Ti4Rh5Al (P4/mmm) was studied in ML-DFT (r2SCAN), where its DOS at the Fermi level equals 0.94 per eV per atom.